{"compound": "In₀.₀₆₂₅Ga₀.₉₃₇₅P/AlAs₀.₀₆₂₅P₀.₉₃₇₅ heterojunction (substrate: GaAs(001))", "method": "ML-HSE06 + SOC", "estimated energy gap of AlAs₀.₀₆₂₅P₀.₉₃₇₅ [eV]": 1.86}
{"compound": "tetragonal B₃Ge₂InLa₆Pd", "space_group": "P4/m", "method": "ML-r2SCAN meta-GGA", "magnetization M [μ_B/atom]": 0.001}
{"compound": "orthorhombic Ni₅Tb₅ThZn₂", "space_group": "Cmmm", "method": "ML-r2SCAN meta-GGA", "N(E_F) including spin-orbit coupling [per eV per atom]": 0.74}
{"compound": "Ta24Sc7Ni", "space_group": "Fmmm", "method": "ML-r2SCAN meta-GGA", "abs((N_↑ − N_↓)/(N_↑ + N_↓)) at E_F [%]": 0.7}
{"compound": "AgPrCl6", "space_group": "C2/m", "method": "ML-r2SCAN+rVV10 shifted to the HSE06 gap", "589 nm refractive index": 2.37}
{"compound": "Ag6ZnBr8", "space_group": "Fm-3m", "method": "ML-r2SCAN+rVV10 shifted to the HSE06 gap", "photovoltaic efficiency limit of a 0.5 μm film from direct optical transitions [%]": 2.1}
{"compound": "triclinic Ba₂Cs₃F₂₀Hf₂Re", "space_group": "P1", "method": "ML-r2SCAN shifted to the HSE06 gap", "Abbe value": 69}
{"compound": "tetragonal Mn₂Pt₂Se₆Tl", "space_group": "P4mm", "method": "ML-r2SCAN+rVV10", "hydrostatic bulk modulus [GPa]": 30}